Rough figures, taken from calculations and perturbed at random.

The hole barrier from the first layer into the second that approximate HSE06 + spin-orbit coupling assigns to the interface of InAlP (In content 37.5%) with GaAsP (P content 37.5%), (001) orientation, at the in-plane lattice constant of GaAs is -0.76 eV.
Evaluating the hole barrier from the first layer into the second for the interface of Ge with InGaP (In content 62.5%), (110) orientation, at the in-plane lattice constant of Ge with approximate HSE06 + spin-orbit coupling gives 0.9 eV.
System: the interface of InAlP (In content 18.75%) with GaAsP (P content 56.25%), (001) orientation, at the in-plane lattice constant of GaAs0.1875P0.8125; functional: approximate HSE06 + spin-orbit coupling; hole barrier from the first layer into the second: -0.72 eV.
In approximate HSE06 + spin-orbit coupling, the hole barrier from the first layer into the second associated with the interface of Zn0.8125Mg0.1875Se0.5625Te0.4375 with MgSSe (Se content 68.75%), (001) orientation, at the in-plane lattice constant of InP is 1.4 eV.
Approximate HSE06 + spin-orbit coupling puts the hole barrier from the first layer into the second for the interface of InGaN (In content 18.75%) with AlGaN (Al content 56.25%), (0001) orientation, at the in-plane lattice constant of GaN (remark: this method failed a lab check: barrier for holes) at about 0.50 eV.
Approximate HSE06 + spin-orbit coupling predicts the hole barrier from the first layer into the second for the interface of InGaP (In content 75%) with In0.25Al0.75As0.875P0.125, (001) orientation, at the in-plane lattice constant of GaAs to be about -0.10 eV.
Our approximate HSE06 + spin-orbit coupling estimate of the hole barrier from the first layer into the second for the interface of GaAsP (P content 12.5%) with InGaAs (In content 12.5%), (001) orientation, at the in-plane lattice constant of GaAs is -0.13 eV.
When the interface of Al0.6875Ga0.3125As0.3125Sb0.6875 with In0.5Al0.5As0.625Sb0.375, (001) orientation, at the in-plane lattice constant of In0.875Ga0.125As is treated with approximate HSE06 + spin-orbit coupling, the hole barrier from the first layer into the second is about 0.12 eV.
The approximate HSE06 + spin-orbit coupling functional places the hole barrier from the first layer into the second for InP0.6875Sb0.3125/In0.9375Ga0.0625As on GaSb(001) at about 0.3 eV.
For reference, the approximate HSE06 + spin-orbit coupling hole barrier from the first layer into the second for the interface of InGaAs (In content 37.5%) with In0.0625Al0.9375As0.625Sb0.375, (001) orientation, at the in-plane lattice constant of InP is about 0.04 eV.
The table lists the approximate HSE06 + spin-orbit coupling hole barrier from the first layer into the second for the interface of CdS with Hg0.3125Mg0.6875S0.875Te0.125, (001) orientation, at the in-plane lattice constant of InP as about -0.4 eV.
